Machine-learning estimates, not calculations

surrogate HSE06 run on wurtzite AlN (P63mc), nearest-neighbour configuration of one Be atom in place of a host Al atom and C at an interstitial site (remark: shallow levels aren't counted) finished: transition level for 0/-1 relative to the VBM = 3.24 eV
estimated HSE06 run on monoclinic HfO2, Nb on Hf's site next to Ta on Hf's site finished: binding energy (Fermi level at the conduction band's bottom) = -0.07 eV
surrogate HSE06 run on theta-Al2O3, Mg on Al's site next to interstitial Fe (remark: shallow levels aren't counted) finished: ε(0/-1) above the valence band maximum = 4.98 eV
ML-predicted r2SCAN run on SiC (P63mc), migration of interstitial Zr, 4H, charge +2 finished: migration enthalpy = 2.34 eV
surrogate HSE06 run on alpha-quartz SiO2 (P3221), first-neighbour pair formed by As occupying one Si site and Te substituting for O finished: binding energy of the complex formed via As_Si(-1) + Te_O(0) → As_Si–Te_O(-1) = 1.43 eV